Surrogate-model predictions for possibly hypothetical materials:

monoclinic La2P4O13 (space group C2/c, No. 15) / ML-DFT (r2SCAN) / Pugh's ductility index (B/G) 1.98
monoclinic Sn2MnGa3 (space group Cm, No. 8) / ML-DFT (r2SCAN) / Pugh's ductility index (B/G) 1.93
hexagonal LaVAl2 (space group P6_3/mmc, No. 194) / ML-DFT (r2SCAN) / Pugh's ductility index (B/G) 1.56
orthorhombic Eu6Mn3RuO14 (space group Amm2, No. 38) / ML-r2SCAN+U / Pugh's ductility index (B/G) 2.20
hexagonal Dy3NiAlSe7 (space group P6_3, No. 173) / ML-DFT (r2SCAN) / Pugh's ductility index (B/G) 1.82
tetragonal Eu3ScCu2Se6S2 (space group I4/mmm, No. 139) / ML-r2SCAN+rVV10 / Pugh's ductility index (B/G) 2.31
tetragonal ZnNi6Ga (space group P4/mmm, No. 123) / ML-DFT (r2SCAN) / Pugh's ductility index (B/G) 2.30
monoclinic V2WNi9 (space group Cm, No. 8) / ML-DFT (r2SCAN) / Pugh's ductility index (B/G) 2.33
hexagonal Np6ZnTe2 (space group P-62m, No. 189) / ML-DFT (r2SCAN) / Pugh's ductility index (B/G) 1.74
orthorhombic Ca2GeTiS5 (space group Cmc2_1, No. 36) / ML-DFT (r2SCAN) / Pugh's ductility index (B/G) 1.65
orthorhombic BaAgInZn2 (space group Imm2, No. 44) / ML-DFT (r2SCAN) / Pugh's ductility index (B/G) 3.03
triclinic NiAu2Sc (space group P1, No. 1) / ML-DFT (r2SCAN) / Pugh's ductility index (B/G) 3.41